Approximate values: calculated results with some random noise added.

The table lists the approximate r2SCAN+rVV10 with HSE06 band edges Schottky barrier height for holes for HfZrO4(110) [P-1] [baddeleyite (110)] contacted by WTe2(001) [Pmn2_1] (remark: this method failed a lab check: a barrier's change between two metals on one substrate) as 2.46 eV.
With the approximate DFT (r2SCAN) functional, the trap level E_t − E_v (2-/3-) for Ca on Hf's site next to Ti on Hf's site in monoclinic HfO2 (P21/c) works out to 4.23 eV.
Property: n-SBH change; system: S substituting for Ge in atomic layer 2 of the interface between amorphous Ti0.50Ge0.50 and Ge (site 3, coordinated by 1 Ti and 4 Ge, sample 1); approximate r2SCAN (VASP, relaxed) value: about -0.18 eV.
With approximate r2SCAN+rVV10 with HSE06 band edges, the band offset VBM(AlInP2) − VBM(YCuS2) for AlInP2(001) [P-4m2] [zincblende (100)] on an YCuS2(100) [Pnma] substrate is about 0.72 eV.
[approximate hybrid DFT (HSE06)] The complex binding energy (neutral defects, positive means attraction) for the S(O)-C(O) complex in monoclinic HfO2 (P2_1/c, monoclinic) (remark: a level of C_O–S_O may be missing) is 1.34 eV.
With approximate DFT (r2SCAN), the migration barrier within the (0 0 1) plane for interstitial Hf diffusion in BeO (P6_3mc, hexagonal, wurtzite, doubly positive) is about 2.2 eV.
